Estimates from a network trained on simulations for possibly hypothetical materials (not first-principles results):

With an ML model of a learned potential, we obtain for amorphous As50Se44Te6 a mass per unit volume of 4.4 g cm⁻³. With an ML model of a learned potential, we obtain for melt-quenched amorphous As5Te61Se6S28 (at.%) a mass per unit volume of 4.9 g cm⁻³. Calculations on melt-quenched amorphous As30Se5S65 (at.%) with an ML model of a learned potential yield a mass per unit volume of 2.8 g cm⁻³. With an ML model of a learned potential, we obtain for melt-quenched amorphous S80Sb10Ge10 a mass per unit volume of 2.6 g cm⁻³.